Machine-learning estimates, not calculations

According to ML-estimated r2SCAN+rVV10, Fm3̄m platinum(100) on P6/mmm tantalum diboride (101̄2) has a work of separation (WoS) of 5.26 J/m2.
At the ML-estimated r2SCAN+rVV10 level, Pm3̄m CuAu₃(110) on Pm3̄n trivanadium silicide (100) shows a work of separation (WoS) of 3.59 J/m2.